Surrogate-model predictions for known or invented materials (not calculations):

- triclinic TcSi23O48 (space group No. 1), neutral Tc vacancy, at the Tc-rich extreme: ML-r2SCAN+rVV10 formation energy 9.59 eV
- rhombohedral intermetallic Zr6Ti3ZnCu2 (space group No. 148), neutral Cu vacancy, at the Cu-rich extreme: ML-r2SCAN formation energy 1.39 eV